Provenance: each value below was estimated by a machine-learned model emulating the named method, and none was calculated or measured. Some random noise has been added.

Next is a Te–C defect pair (Te_{Si}–C_{Si}) in diamond cubic silicon, where surrogate HSE puts the pairing energy (positive = bound) for neutral defects at 1.18 eV.
The binding energy E_b for neutral pair from neutral constituents (positive = bound) for the Fᵢ-Coᵢ complex in zinc-blende SiGe (ordered mixed crystal), according to surrogate HSE, is 1.26 eV.
The surrogate HSE prediction for the complex binding energy for neutral defects (positive if bound) of a Sc–Zn defect pair (Sc_i–Zn_Sn) in rutile O2Sn is about 5.3 eV.
Next is Nb(110) bonded to Mo2C(111) with B at an areal density of 3.1 nm^-2 in between (remark: this method has passed no lab check, and failed one on pairs that react), where surrogate r2SCAN+rVV10 puts the relaxed separation energy per unit area at 4.6 J m⁻².
Here the segregation energy (final minus initial energy as the dopant leaves the semiconductor interior for the best interface site) for a single F interstitial at the Si(110) face beneath a layer of IrO2 (remark: an idealized interface) is given by surrogate r²SCAN as -2.2 eV.
With the surrogate r2SCAN+rVV10 functional, the work of separation after relaxation for Pt(001) bonded to RuO2(101) with 10.3 F atoms per square nanometre in between (remark: this method has passed no lab check, and failed one on pairs that react) works out to 2.1 J m⁻².
The value we adopt for the surrogate r²SCAN work of adhesion (energy per area to part the interface into relaxed surfaces, leaving the impurity where the energy is lower) of the Os(0001)/YF3(001) junction incorporating 6.9 atoms of O per square nanometre (remark: not checked against measurements) is about 0.2 J m⁻².
Applied to Ir(111) bonded to rock salt-structured TaN(001) with B at a coverage of 0.13 ML in between (remark: this method has passed no lab check, and failed one on pairs that react), surrogate r2SCAN+rVV10 gives the relaxed work of separation (cost per unit area of detaching the film, with the impurity on the more favourable face) as 4.1 J m⁻².
Density functional theory with surrogate r²SCAN puts the relaxed work of adhesion for the Fe(110)/Hf-terminated SrHfO3(010) interface with 8.3 atoms of O per square nanometre (remark: not checked against measurements) at 0.7 J m⁻².
